Task: estimate the ML model of the study of adsorption in HSE06 (starting from r2SCAN's structures) result for the (001) surface of SrLaPtSb2 (space group C2/m).
Answer: adsorption energy E_ads of H2O calculated with the HSE06 hybrid functional -0.7 eV

Task: estimate the ML-RPBE result for the Al26BP27(331) surface (space group F-43m, No. 216).
Answer: CH3 adsorption energy (RPBE) 0.6 eV

Q: What does an ML model of the study of adsorption in HSE06+D4 (starting from r2SCAN's structures) give for the Cu4HfIn(100) surface (space group F-43m, No. 216)?
A: The energy of adsorption of hydrogen from D4-corrected HSE06 is -0.8 eV.

Q: What does ML-DFT-r2SCAN give for the (010) surface of LuSr2GeSi4 (space group Amm2)?
A: The r²SCAN adsorption energy of F is -2.4 eV.

Task: estimate the ML model of the study of adsorption in HSE06 (starting from r2SCAN's structures) result for the Cs4P2PdS8(001) surface (space group P-1, No. 2).
Answer: DFT-HSE06 adsorption energy of atomic fluorine 1.0 eV

Task: estimate the ML-RPBE result for the Rh2SSe7Ti3(11-1) surface (space group Cm, No. 8).
Answer: E_ads(H) from RPBE -0.1 eV

Task: estimate the ML-DFT-r2SCAN result for the (112) surface of BaPdPtSiIn (space group P4/nmm).
Answer: r²SCAN adsorption energy of O -1.2 eV

Task: estimate the ML model of the study of adsorption in HSE06+D4 (starting from r2SCAN's structures) result for the Ge4NiPb(011) surface (space group Immm, No. 71).
Answer: energy of adsorption of chlorine from D4-corrected HSE06 -0.9 eV